Approximate values: calculated results with some random noise added.

Note on the Be(Si)-Oᵢ complex in 4H-silicon carbide (P6₃mc) (remark: Be_Si–O_i can rearrange into a lower defect; at or just beyond a band edge in HSE06): trap level E_t − E_v (+/0) with approximate HSE06 is about 0.55 eV.
The short answer is that the approximate r2SCAN trap level E_t − E_v (0/−) for Cl on S's site next to a vacancy of S in zinc-blende ZnS (F-43m) (remark: the host may rearrange around Cl_S–v_S(0); the host may rearrange around Cl_S–v_S(-1)) is 2.43 eV.
For reference, the approximate HSE06 trap level E_t − E_v (+/0) for the N(O)-Zn(Ga) complex in monoclinic gallium oxide (remark: N_O–Zn_Ga(+1) is lower with its parts further apart; N_O–Zn_Ga(+1) has rearranged away from the named sites; the host may rearrange around N_O–Zn_Ga(+1)) is about 1.46 eV.
As for the Al(C)-B(C) complex in cubic diamond (carbon), the trap level E_t − E_v (−/2−) with approximate r2SCAN comes out at 4.41 eV.
System: N on O's site next to a vacancy of O in HfSiO4 (I41/amd) (remark: the host may rearrange around N_O–v_O(+7); N_O–v_O(+7) may not be converged; the host may rearrange around N_O–v_O(+6); N_O–v_O(+6) may not be converged); functional: approximate PBE0; trap level E_t − E_v (7+/6+): 0.34 eV.
Question: For the Ca(Y)-Ge(Y) complex in bixbyite yttrium oxide (remark: some electrons of Ca_Y–Ge_Y(-3) may be the host's own; some electrons of Ca_Y–Ge_Y(-4) may be the host's own), what is the trap level E_t − E_v (3−/4−) in approximate PBE0? Answer: 6.03 eV.
When the B(Si)-Naᵢ complex in low quartz (silica) is treated with approximate PBE0, the trap level E_t − E_v (+/0) is about 1.1 eV.
At the approximate HSE06 level, the trap level E_t − E_v (2+/+) for the Sr(Hf)-Ta(Hf) complex in baddeleyite-type hafnium oxide (remark: the host may rearrange around Sr_Hf–Ta_Hf(+2); the host may rearrange around Sr_Hf–Ta_Hf(+1)) is 0.14 eV.
